In place of calculations or measurements, all entries below give a machine-learned model's estimate of what the named method would yield. Some random noise has been added.

The interfacial work of separation (both surfaces relaxed, impurity retained by the one that binds it more strongly) that estimated r²SCAN assigns to Mo (110) on V-terminated V3Si (001) with an amount of B equivalent to 1/4 ML where the two meet (remark: not checked against measurements) is about 4.3 J/m².
We consider Cu (001) on ZrO2-terminated BaZrO3 (001) with a sheet density of 5.7e14 C atoms per cm² where the two meet (remark: not checked against measurements), for which the estimated r²SCAN impurity-modified work of separation is about 0.65 J/m².
Modelling the interface between K (110) and LaB6 (111) containing an amount of B equivalent to 5.00 ML (remark: not checked against measurements) with estimated r²SCAN, one finds that the relaxed work of separation is 1.8 J/m².
In estimated r²SCAN, the work of separation after relaxation associated with Sb (0001) deposited over 2.9e14 atoms/cm² of Zr on Ti-terminated Ti2SnC (0001) (remark: not checked against measurements) is about 3.3 J/m².
The estimated r²SCAN result for the relaxed separation energy per unit area of Cu (001) on V2C (111) with an amount of B equivalent to 0.36 ML trapped beneath the film (remark: not checked against measurements) is 3.22 J/m².
For the interface between Au (111) and B-terminated ReB2 (0001) containing 9.8 S atoms per square nanometre (remark: not checked against measurements), estimated r²SCAN gives the relaxed separation energy per unit area as about 0.56 J/m².
Estimated relaxed film-substrate work of separation for an interface holding 2.7 atoms of N per square nanometre between Cr (110) and Ta-terminated tungsten carbide-type TaN (0001) (remark: this method has passed no lab check, and failed one on pairs that react) (estimated r2SCAN+rVV10): 4.6 J/m².
According to estimated r2SCAN+rVV10, the relaxed film-substrate work of separation for a layer of V (110) on a substrate of rutile-type TiO2 (100) with 6.2e14 Al atoms per square centimetre sandwiched between them (remark: this method failed a lab check: a work of adhesion's change between two substrates) equals 2.0 J/m².
With exchange and correlation described by estimated r²SCAN, the work of separation (relaxed separated slabs minus the joined interface, per unit area, with the impurity on its preferred side) for tungsten carbide-type TaN (10-10) coated with Cr (110), with 1.4e15 B atoms per square centimetre at the boundary (remark: not checked against measurements) is 1.90 J/m².
With the estimated r²SCAN functional, the work of separation for Sb (0001) on Ni2Si (100) with an amount of N equivalent to 1.38 ML between them (remark: not checked against measurements) works out to about 0.3 J/m².
We consider an overlayer of Cu (001) on SnO (001) with Al at a coverage of 1/4 ML at the buried interface (remark: not checked against measurements), for which the estimated r²SCAN work of separation is about 0.7 J/m².
The estimated r2SCAN+rVV10 prediction for the relaxed separation energy per unit area of Mo2C (111) covered first with 2.0e14 F atoms per square centimetre and then with Cu (001) (remark: this method has passed no lab check, and failed one on pairs that react) is 2.5 J/m².
The short answer is that the estimated r2SCAN+rVV10 relaxed work of separation for Co-terminated CoSi (111) coated with Mo (110), with 12.1 atoms of S per square nanometre at the boundary (remark: this method has passed no lab check, and failed one on pairs that react) is about 1.58 J/m².
If estimated r²SCAN is used for an overlayer of Ag (111) on W2C (111) with 1/2 ML of O at the buried interface (remark: not checked against measurements), the resulting work of separation is 0.4 J/m².
Using estimated r²SCAN, we find that the relaxed work of separation (impurity left on the energetically preferred surface) for Ta2B (101) coated with Ag (001), with 3/4 ML of O at the boundary (remark: not checked against measurements) is 0.78 J/m².
What does estimated r²SCAN give for the relaxed adhesion energy (work per area to split the interface, minimized over which surface keeps the impurity) of an overlayer of NiAl (110) on Ti-terminated TiB2 (0001) with 8.0 Al atoms per square nanometre at the buried interface (remark: not checked against measurements)? about 2.5 J/m².
Q: What is the estimated r2SCAN+rVV10 relaxed interfacial work of separation for the Os (0001)-on-VB (111) interface carrying a sheet density of 3.8e14 F atoms per cm² (remark: this method has passed no lab check, and failed one on pairs that react)? A: 2.59 J/m².
We report the estimated r²SCAN interfacial work of separation for the Au (001)/rutile-type GeO2 (100) junction incorporating 2/3 ML of Al (remark: not checked against measurements) as 1.64 J/m².
